{"formula": "BeAcGeH", "sg": "P3m1, No. 156", "xc": "ML-DFT (r2SCAN)", "effective hole mass [m0]": 0.37}
{"formula": "Ta-Mn-Ga compound TaMn3Ga2", "sg": "C2/m, No. 12", "xc": "ML-DFT (r2SCAN)", "ωp [eV]": 2.13}